1. Ta3Ge2Ir2Rh2 (C2/m, no. 12): ML-DFT-r2SCAN reflectance R(λ_dip) 49.7 %
2. Li5CaFe5GeP4 (P63/mmc): ML-DFT-r2SCAN reflectance R(λ_dip) 37.1 %
3. Ti3CuS2C (Fd-3m, no. 227): ML-DFT-r2SCAN reflectance R(λ_dip) 36.2 %
4. NiRh4Zn3 (P4/mmm): ML-DFT-r2SCAN reflectance R(λ_dip) 56.0 %